Machine-learning estimates, not calculations

| Compound | Theory | Remark | Work of separation [J/m²] |
|---|---|---|---|
| AlInP2(100) [P-4m2] [zincblende (110)] with a ThOS(001) [P4/nmm] overlayer | ML-predicted r²SCAN+rVV10 | - | 0.85 |
| AgAlSe2(110) [I-42d] with a Mg2NF(101) [I41/amd] overlayer | ML-predicted r²SCAN+rVV10 | - | 1.4 |
| NaHoS2(10-14) [R-3m] with a MgI2(01-11) [P-3m1] overlayer | ML-predicted r²SCAN+rVV10 | - | 0.43 |
| LiC(101) [Immm] with a W(110) [Im-3m] overlayer | ML-predicted r²SCAN+rVV10 | this method failed a lab check: work of separation | 2.3 |
| Ti(0001) [P63/mmc] with a Hf3Al3C5(0001) [P63/mmc] overlayer | ML-predicted r²SCAN+rVV10 | - | 3.4 |
| La2GeI2(0001) [R-3m] with a Ti6Ge5(011) [Ibam] overlayer | ML-predicted r²SCAN+rVV10 | this method failed a lab check: work of separation | 0.61 |
| VNi3(001) [I4/mmm] with a W2C(111) [Pbcn] overlayer | ML-predicted r²SCAN+rVV10 | - | 5.12 |
| TiSb2(110) [I4/mcm] with a NbIr(101) [P4/mmm] overlayer | ML-predicted r²SCAN+rVV10 | - | 3.04 |
| Y(0001)/NiGe(210) | ML-predicted r²SCAN+rVV10 | this method has passed no lab check, and failed one on pairs that react | 3.1 |
| CuAlS2(110) [I-42d] with a BaF2(110) [Fm-3m] overlayer | ML-predicted r²SCAN+rVV10 | - | 0.35 |
| Sm2O2Te(101) [I4/mmm] with a HfSiO4(100) [I41/amd] overlayer | ML-predicted r²SCAN+rVV10 | - | 1.12 |
| Mg(10-10) [P63/mmc] with a PdGe(111) [Pnma] overlayer | ML-predicted r²SCAN+rVV10 | - | 2.25 |